Surrogate-model predictions

## wurtzite BeO, substitutional Mg on the Be site paired with substitutional Cl on the O site at nearest-neighbour distance
ML-predicted HSE06 results
remark: shallow levels aren't counted
(+3/+2) level measured from the valence band maximum: 0.03 eV